Machine-learning estimates, not calculations

With ML-estimated r2SCAN+rVV10, we obtain for cubic Ba3SnO(100) on SiO2(001) (P4_12_12) (remark: this method failed a lab check: work of separation) a W_sep of 2.34 J m⁻².